formula  symmetry  system  method  remark  result
Li4 N2 O1  Imm2, no. 44  V_O^0 center, O-rich  ML-r2SCAN  -  E_f 5.0 eV
interface of β-In0.5Al0.5GaO3 with β-Al0.5In0.25Ga1.25O3, coherently strained to (−201)-oriented β-Al0.75Ga1.25O3  -  -  an ML model of a dielectric-dependent hybrid+SOC  this method failed a lab check  ΔE_c (β-Al0.5In0.25Ga1.25O3 relative to β-Al0.5In0.5GaO3) 0.2 eV
Nb-Fe-Ni compound NbFe2Ni9  Immm, no. 71  (121)-oriented surface  ML-RPBE  -  RPBE adsorption energy of O -0.7 eV
rhombohedral Ba3W2O9 (11-20)/tetragonal AlGaAs2 (112) [zincblende (110)] junction  -  -  ML-r²SCAN+rVV10 with HSE06 band edges  -  ΔE_v (Ba3W2O9 relative to AlGaAs2) -2.0 eV
tantalum tungsten boride (TaW3B4)  Pm, no. 6  W_B + B_W antisite pair, charge: 0  ML-r2SCAN  -  formation energy of a close antisite pair 4.9 eV
W-Co-Nb-Al compound WCo13Nb2Al4  Pmma, no. 51  -  ML-r2SCAN  -  heat of formation -0.2 eV/atom
Mo3 Se4 Te2  Cm, no. 8  -  ML-r²SCAN+rVV10  -  electron effective mass m* 0.9 m_e
amorphous Ge49S17Te27Se7  -  -  ML-r²SCAN+rVV10  a learned potential made the glass  formation energy E_f 0.0 eV/atom
amorphous Ge38S30Sn21Ta11 oxide  -  -  ML-r²SCAN+rVV10  a learned potential made the glass  formation energy E_f -1.9 eV/atom
hexagonal GaN (10-10) on a monoclinic TaAs2 (20-1) substrate  -  -  ML-r²SCAN+rVV10  this method failed a lab check  ideal work of separation (W_sep) 1.5 J/m²
Fm-3m NaCl(110) on P-3m1 TiS2(0001)  -  -  ML-r²SCAN+rVV10  this method failed a lab check  ideal work of separation (W_sep) 0.2 J/m²
Ni-Pt compound Ni4Pt7  P-1, no. 2  -  ML-r2SCAN  -  estimated E_g 0.0 eV
amorphous In90Hf10 oxide  -  -  ML-r²SCAN+rVV10  a learned potential made the glass  formation energy E_f -2.0 eV/atom
gadolinium zinc oxide (Gd2ZnO4)  Pnma, no. 62  -  ML-r²SCAN, without spin-orbit coupling, over all directions  -  electron effective mass m* 0.5 m_e
lithium beryllium oxide (Li6Be8O11)  P-1, no. 2  -  ML-r2SCAN  -  hole eff. mass 4 m_e
magnesium mercury telluride (Mg2HgTe3)  Cc, no. 9  Hg_Mg center, in the growth that favours it most  ML-r²SCAN+rVV10 with HSE06 band edges  further charges may be stable  defect formation energy with E_F halfway between the VBM and CBM 0.0 eV
K5SiO4(OH)  C2/m  -  ML-HSE06  -  estimated E_g 4.7 eV
a-Hf0.7Si0.3O2 on top of Si  -  -  ML-r²SCAN with hybrid band edges  a learned potential made the glass; this method failed a lab check  conduction band offset (Hf0.7Si0.3O2 relative to Si) 1.8 eV
VPt2/ZnS (110) Schottky junction  -  -  ML-r2SCAN  -  interface energy E_int 1.5 J/m²
fcc Ag  -  Si as a dilute alloying solute  ML-r2SCAN  -  solution energy relative to the elemental solute 0.9 eV
strontium magnesium germanide (SrMg3Ge2)  Pnma, no. 62  (211)-oriented surface  ML-RPBE  -  RPBE adsorption energy of N -0.2 eV
copper scandium oxide (CuScO2)  R-3m, no. 166  vanadium substitutional on copper  ML-HSE06  further charges may be stable  trap level E_t − E_v (0/-1) 2.9 eV
calcium platinum selenide (Ca3PtSe6)  P-1, no. 2  at 300 K  ML-r2SCAN  -  isotopically pure lattice thermal conductivity 1.6 W m-1 K-1
Pd-Au-Pt compound Pd3Au3Pt  P6_3/m, no. 176  (0001)-oriented surface  ML-r2SCAN  -  E_vac − E_F 5.4 eV